Estimated by a model fitted to DFT

| compound | space group | case | method | remark | result |
|---|---|---|---|---|---|
| zincblende zinc sulfide | - | vanadium interstitial migration, +2 charge state | ML-predicted DFT (r2SCAN) | - | migration barrier 1.26 eV |
| wurtzite zinc oxide | P6_3mc | As-on-Zn substitution next to a C-on-O substitution | estimated hybrid DFT (HSE06) | shallow levels aren't counted | transition level above valence band (+1/0) 2.03 eV |
| hafnium silicate | I4_1/amd | As-on-O substitution next to a Re-on-Si substitution | surrogate hybrid DFT (HSE06) | - | binding energy (positive if they attract) (As_O(0) + Re_Si(+1) → As_O–Re_Si(+1)) 2.04 eV |
| IGZO | P2/m | Al-on-Zn substitution next to a P-on-O substitution, ordered alloy | ML-hybrid DFT (HSE06) | shallow levels aren't counted | transition level above valence band (+6/+4) 0.83 eV |
| zircon-type ZrSiO4 | - | vanadium interstitial migration, +5 charge state | ML-predicted DFT (r2SCAN) | - | migration barrier 0.92 eV |
| silicon-I | - | substitutional Pd impurity next to a substitutional Te impurity | ML-estimated hybrid DFT (HSE06) | shallow levels aren't counted | transition level above valence band (+1/0) 0.69 eV |
| α-quartz germanium dioxide | - | Mg-on-Ge substitution next to a Ti-on-Ge substitution | estimated hybrid DFT (HSE06) | - | binding energy (positive if they attract) (Fermi level at the conduction band's bottom) 0.19 eV |
| quartz (silica) | P3_221 | Zn-on-Si substitution next to an O interstitial | estimated hybrid DFT (HSE06) | shallow levels aren't counted | transition level above valence band (-2/-4) 5.66 eV |
| HZO | Pc | W-on-Hf substitution next to Na at an interstitial site, ordered alloy | surrogate hybrid DFT (HSE06) | - | binding energy (positive if they attract) (Fermi level at the conduction band's bottom) 1.07 eV |
| θ-alumina | C2/m | Fe at an interstitial site next to Mn at an interstitial site | ML-estimated hybrid DFT (HSE06) | - | binding energy (positive if they attract) (Fermi level at the conduction band's bottom) 0.64 eV |
| beta-gallium oxide | C2/m | Cl-on-O substitution next to Be at an interstitial site | estimated hybrid DFT (HSE06) | shallow levels aren't counted | transition level above valence band (+3/+1) 3.67 eV |
| wurtzite BeO | P63mc | Ag on Be's site next to Se on O's site | ML-hybrid DFT (HSE06) | - | binding energy (positive if they attract) (between neutral defects) 1.46 eV |
| 4H-silicon carbide | P6_3mc | Cl-on-C substitution next to Fe at an interstitial site | ML-estimated hybrid DFT (HSE06) | shallow levels aren't counted | transition level above valence band (+4/+3) 0.19 eV |
| cubic BAs | F-43m | Ca on B's site next to Zr on B's site | estimated hybrid DFT (HSE06) | shallow levels aren't counted | transition level above valence band (+1/0) 0.32 eV |
| rocksalt magnesium oxide | - | N-on-O substitution next to a Zn-on-Mg substitution | estimated hybrid DFT (HSE06) | - | binding energy (positive if they attract) (N_O(+1) + Zn_Mg(+2) → N_O–Zn_Mg(+3)) 0.74 eV |
| orthorhombic yttrium fluoride | - | W interstitial migration, +1 charge state | ML-estimated DFT (r2SCAN) | - | migration barrier 1.58 eV |
| bixbyite indium oxide | - | Be-on-In substitution next to an O-site vacancy | ML-predicted hybrid DFT (HSE06) | shallow levels aren't counted | transition level above valence band (+2/+1) 0.52 eV |
| GaP | F-43m | Zr migration by the vacancy mechanism, zinc-blende, on Ga's site, paired with a vacancy of Ga, charge -2 | estimated DFT (r2SCAN) | - | migration barrier 2.14 eV |
| zinc-blende SiGe | F-43m | vanadium (V, which isn't a vacancy) on Si's site next to interstitial F, an ordered alloy | ML-predicted hybrid DFT (HSE06) | - | binding energy (positive if they attract) (vanadium_Si(0) + F_i(+1) → vanadium_Si–F_i(+1)) 0.49 eV |
| rhombohedral lanthanum aluminate | - | W interstitial migration, +4 charge state | ML-DFT (r2SCAN) | - | migration barrier 2.46 eV |
| zincblende gallium arsenide | F-43m | Al-on-Ga substitution next to a Lu-on-Ga substitution | ML-estimated hybrid DFT (HSE06) | - | binding energy (positive if they attract) (Al_Ga(0) + Lu_Ga(0) → Al_Ga–Lu_Ga(0)) 0 eV |
| wurtzite aluminum nitride | - | Ga-on-Al substitution next to a W-on-Al substitution | ML-hybrid DFT (HSE06) | shallow levels aren't counted | transition level above valence band (-1/-2) 5.42 eV |
| cubic diamond (carbon) | - | Be at an interstitial site next to Cu at an interstitial site | estimated hybrid DFT (HSE06) | - | binding energy (positive if they attract) (between neutral defects) 1.7 eV |
| rutile titanium dioxide | - | Re interstitial migration, +1 charge state | ML-DFT (r2SCAN) | - | migration barrier 2.07 eV |